Estimated by a model fitted to DFT

Within estimated r²SCAN+rVV10, Al(001) on LiGaO2(010) (β-NaFeO2 structure) (remark: this method failed a lab check: a work of adhesion's change between two substrates) is found to have a work of separation (WoS) of 1.74 J/m2. Pt(111) on CoSi2(111) (fluorite structure) was studied in estimated r²SCAN+rVV10 (remark: this method has passed no lab check, and failed one on pairs that react), where its work of separation (WoS) equals 4.4 J/m2. Im-3m Li(111) on Fm-3m DyH2(111) was studied in estimated r²SCAN+rVV10, where its work of interfacial separation equals 1 J/m2. fcc Pt(100) on a tetragonal BaNb₄O₆(100) substrate was studied in estimated r²SCAN+rVV10, where its work of interfacial separation equals 4.19 J/m2. tetragonal TiH₂(112) on a cubic GaN(100) substrate was studied in estimated r²SCAN+rVV10 (remark: this method failed a lab check: work of separation), where its work of interfacial separation equals 3.42 J/m2. Within estimated r²SCAN+rVV10, P-31m Ta2N(11-2-1) on P4/mmm CuAu(101) is found to have a work of interfacial separation of 3.17 J/m2. Pm-3m RbGeI3(110) on R3c BiFeO3(11-20) was studied in estimated r²SCAN+rVV10, where its work of interfacial separation equals 0.6 J/m2. bcc W(110) on a cubic SrS(100) substrate was studied in estimated r²SCAN+rVV10 (remark: this method failed a lab check: work of separation), where its work of interfacial separation equals 1.14 J/m2. cubic Li₂Te(110) on an anti-Ruddlesden-Popper Ca₄P₂O(001) substrate was studied in estimated r²SCAN+rVV10, where its work of interfacial separation equals 0.72 J/m2. cubic Fe(100) on a β-W(110) substrate was studied in estimated r²SCAN+rVV10, where its work of interfacial separation equals 5.13 J/m2. M-LiTa₃O₈(110) on a cubic C(110) substrate was studied in estimated r²SCAN+rVV10, where its work of interfacial separation equals 1.12 J/m2. Within estimated r²SCAN+rVV10, hexagonal NiSb(101̄1) on a trigonal MgBr₂(0001) substrate (remark: this method failed a lab check: work of separation) is found to have a work of interfacial separation of 0.39 J/m2. rhombohedral Bi(011̄5) on a cubic YMg(110) substrate was studied in estimated r²SCAN+rVV10, where its work of interfacial separation equals 1.54 J/m2. hexagonal Zr(101̄1) on an orthorhombic FeP₂(101) substrate was studied in estimated r²SCAN+rVV10 (remark: this method failed a lab check: work of separation), where its work of interfacial separation equals 4.66 J/m2. SiO₂(110) (I4̄2d) on a rhombohedral RbLuO₂(101̄4) substrate was studied in estimated r²SCAN+rVV10, where its work of interfacial separation equals 1.99 J/m2. Within estimated r²SCAN+rVV10, orthorhombic Rh₂S₃(010) on a rhombohedral KDyS₂(101̄4) substrate is found to have a work of interfacial separation of 0.67 J/m2.